A fitted model's guesses (not simulated directly).

Within ML-r2SCAN, LaRh2 on a Cd2SeTe(001) substrate is found to have an interface energy of -0.4 J/m².